Machine-learning estimates (not simulated directly).

According to ML-r²SCAN+rVV10 with HSE06 band edges, P-4m2 Si3Ge(110) [diamond structure (100)] on Cmc21 Bi2GeO5(100) has an Ev(Si₃Ge) - Ev(Bi₂GeO₅) of 2.4 eV. At the ML-r²SCAN+rVV10 level, a (001)-oriented surface of Sn₄SbPt₂Au₃O in #6 shows a specific surface energy of 0.8 J/m². According to ML-DFT (r2SCAN), BaSi₆ on top of Si(110) has an interfacial energy γ of 0.4 J/m². At the ML-r²SCAN and HSE06 level, NaSr₃IrO₆ in #15 shows an ε(0) of 12.